| Formula | Space group | Method | Remark | Result |
|---|---|---|---|---|
| Ge2 Si13 Ti33 | I422 | ML-r2SCAN | - | rigidity modulus 95 GPa |
| Ge2 Sc6 Si1 Ti2 Zn23 | C2/m | ML-HSE06 | - | estimated electronic band gap 0.00 eV |
| Cu3 Pb3 Sb2 Zr2 (100) | P2/m | ML-r2SCAN+rVV10 | - | surface formation energy 0.49 J/m2 |
| Sr2MgBi2 | Cmc21 | ML-r2SCAN+rVV10 | without LO-TO splitting | maximum zone-center phonon frequency (no LO-TO splitting) 231 cm^-1 |